In place of calculations or measurements, all entries below give a machine-learned model's estimate of what the named method would yield. Some random noise has been added.

ML-estimated r2SCAN+rVV10 puts the relaxed film-substrate work of separation for the Ir(111)/B-ended aluminium diboride-type VB2(0001) junction incorporating 0.33 ML of B (remark: this method has passed no lab check, and failed one on pairs that react) at 4.2 J/m².
Question: For Bi(0001) deposited over 1.2e15 atoms/cm² of C on TaN-ended TaN(10-11) (tungsten carbide structure) (remark: this method has passed no lab check, and failed one on pairs that react), what is the relaxed separation work in ML-estimated r2SCAN+rVV10? Answer: 0.44 J/m2.
With exchange and correlation described by ML-estimated r2SCAN, the interfacial work of separation for a film of Sb(0001) on Si-ended CoSi(111) (FeSi structure) with S at a dose of 6.8e14 cm^-2 at the interface (remark: not checked against measurements) is 0.1 J/m2.
If ML-estimated r2SCAN is used for the Au(111)-on-rutile-type RuO2(100) interface carrying Si at an areal density of 8.2 nm^-2 (remark: not checked against measurements), the resulting relaxed work of separation is 0.5 J/m².
Method: ML-estimated r2SCAN+rVV10; property: work of separation; structure: Ag(111) on W5Si3-type Mo5Si3(101) with Mg at 0.20 monolayer coverage where the two meet (remark: this method has passed no lab check, and failed one on pairs that react); value: about 2.5 J/m².
At the ML-estimated r2SCAN level, the interfacial work of separation (both surfaces relaxed, impurity retained by the one that binds it more strongly) for an overlayer of Ta(110) on scheelite-type LiYF4(101) with S at an areal density of 4.4 nm^-2 at the buried interface (remark: not checked against measurements) is 0.35 J/m2.
For reference, the ML-estimated r2SCAN work of separation for the Ca(001)-on-WC-ended ζ-Fe2N-type W2C(110) interface carrying 11.7 F atoms per square nanometre (remark: not checked against measurements) is about 2.4 J/m2.
Our ML-estimated r2SCAN+rVV10 estimate of the relaxed work of separation (cost per unit area of detaching the film, with the impurity on the more favourable face) for the W(110)/rhombohedral perovskite-type LaAlO3(10-14) interface with Mg at a coverage of 2/3 ML (remark: this method failed a lab check: a work of adhesion's change between two substrates) is about 2.1 J/m2.
Method: ML-estimated r2SCAN; property: relaxed work of separation (impurity left on the energetically preferred surface); structure: the TiN(001)/MnP-type NiGe(111) stack with B at an areal density of 6.1 nm^-2 between the layers (remark: not checked against measurements); value: 1.3 J/m².
For reference, the ML-estimated r2SCAN+rVV10 relaxed separation energy per unit area for K(110) bonded to B-ended CuAl2-type Ta2B(001) with a sheet density of 6.7e14 B atoms per cm² in between (remark: this method has passed no lab check, and failed one on pairs that react) is about 1.8 J/m².
